Crystal	Space group	System	Method	Remark	Result
MgGeO₃(112̄0) surface	#163	from the bulk band edges	ML-HSE06	-	E_vac − E_VBM 9.0 eV
maricite FeNaPO₄	-	at a temperature of 300 K	ML-r2SCAN+U	-	κ_lat without phonon-isotope scattering 2.8 W/(m K)
ordered Ba₀.₁₈₇₅Ca₀.₈₁₂₅(0001) surface	#187	-	ML-r²SCAN	-	γ_surf 0.4 J/m²
Pd₁₄CrMg	#123	-	ML-r²SCAN	-	estimated energy gap 0.0 eV
PtNi₇Si₈(1 1 0) surface	#2	-	ML-r2SCAN+rVV10	-	γ_surf 2.0 J/m²
AlAs(110) deposited on trigonal GeO₂(101̄0)	-	-	ML-r2SCAN+rVV10 with HSE06 band edges	-	band offset VBM(film) − VBM(substrate) 3.1 eV
BeLa₂GeO₆	#5	-	ML-r²SCAN	-	m_e* 0.7 mₑ
CrMg₂O₅(0 0 1) surface	#63	-	ML-r²SCAN	-	γ_surf 0.6 J/m²
Y₂PTe	#166	-	ML-r²SCAN	-	resistivity ρ at 300 K 24 uOhm cm
amorphous Sb13Ge6Se81	-	-	ML-HSE06	a learned potential made the glass	estimated band gap (tail states excluded) 1.8 eV
Zr₆Hf₅PtSe₂₄	#162	temperature: 300	ML-r2SCAN+rVV10	-	directionally averaged lattice thermal conductivity κ_l at room temperature for a monoisotopic composition (Peierls–Boltzmann equation, r2SCAN) 3 W/(m K)
amorphous SiO₂–HfO₂ dielectric stack incorporating a layer of Li–Gd–O with cation fractions of 75% Li and 25% Gd	-	-	ML-r²SCAN	a learned potential made the glass; this method failed a lab check; the HfO2 is largely crystalline	ΔV_th -0.77 V
K3Sr2NiO6	C2/m	-	ML-r²SCAN	-	valence-band hole effective mass 5 mₑ
Si₀.₆Hf₀.₄O₁.₃₅₇N₀.₄₂₉ glass	-	-	ML-r2SCAN+rVV10	a learned potential made the glass	tensile modulus 117 GPa
KBi₃O₁₀P₂	#1	-	ML-HSE06	-	estimated energy gap 4.5 eV
LiSrYO3	P21/c	(10-1) surface, from the bulk band edges	ML-HSE06	-	E_vac − E_VBM 5.2 eV